Rough figures, taken from calculations and perturbed at random.

The approximate DFT (r2SCAN) prediction for the dopant energy at the interface relative to that in bulk In0.5Al0.5As of C substituting for As or P at the In0.5Al0.5As/InP(001) interface (1.43×10¹⁴ per cm²) is about 0.2 eV.
With exchange and correlation described by approximate DFT (r2SCAN), the energy of segregation from the silicon interior to the interface for Se in place of Ge or Si at the interface of Ge on Si(111) (1.95×10¹⁴ per cm²) is 0.03 eV.
For Sc in place of Ga or In at the interface of In0.25Ga0.75As on GaAs(001) (1.56×10¹⁴ per cm²), we find the approximate DFT (r2SCAN) dopant energy at the interface relative to that in bulk In0.25Ga0.75As to be about 0.10 eV.
System: Bi incorporated on Ge or Si sites at the boundary between the Si0.5Ge0.5 layer and the underlying Si(110) (0.6×10¹⁴ per cm²) (remark: the alloy is an ordered stand-in); functional: approximate DFT (r2SCAN); dopant energy at the interface relative to that in bulk Si0.5Ge0.5: about 0.06 eV.
The approximate DFT (r2SCAN) data give the dopant energy at the interface relative to that in bulk GaN for Cu_i at the Al0.25Ga0.75N/GaN(0001) heterointerface (2.85×10¹⁴ per cm²) as -0.08 eV.
Approximate hybrid DFT (HSE06) energy of segregation from the silicon interior to the interface for In incorporated on Ge or Si sites at the boundary between the Si0.75Ge0.25 layer and the underlying Si(110) (1.19×10¹⁴ per cm²) (remark: the alloy is an ordered stand-in): -0.18 eV.
What does approximate hybrid DFT (HSE06) give for the dopant energy at the interface relative to that in bulk Si0.75Ge0.25 of Te incorporated on Ge or Si sites at the boundary between the Si0.75Ge0.25 layer and the underlying Si(110) (1.19×10¹⁴ per cm²) (remark: the alloy is an ordered stand-in)? 0.01 eV.
This section concerns substitutional Se on the As site at the Al0.5Ga0.5As/GaAs(001) interface (1.56×10¹⁴ per cm²), whose dopant energy at the interface relative to that in bulk GaAs in approximate hybrid DFT (HSE06) is -0.1 eV.
